Task: estimate the ML-DFT (r2SCAN) result for tetragonal TiSr₃GeO₇ (I4mm).
Answer: electron effective mass m* 0.70 mₑ

Task: estimate the ML-r2SCAN+rVV10 result for La2SiBr2 (P-3m1).
Answer: electron effective mass m* 0.37 mₑ

Task: estimate the ML-r2SCAN+rVV10 result for rhombohedral Ag₄Na₃K₂P₃ (R3m).
Answer: electron effective mass m* 0.268 mₑ

Task: estimate the ML-DFT (r2SCAN) result for triclinic Sc₁₃Ho₃O₂₄ (P1).
Answer: electron effective mass m* 1.94 mₑ